the Ga$_{0.8125}$In$_{0.1875}$As–Ga$_{0.5625}$Al$_{0.4375}$As heterointerface grown on GaAs(110) was studied in ML-HSE06 + SOC (remark: this method failed a lab check), where its barrier height for electrons going from In$_{0.1875}$Ga$_{0.8125}$As to Al$_{0.4375}$Ga$_{0.5625}$As equals 0.51 eV.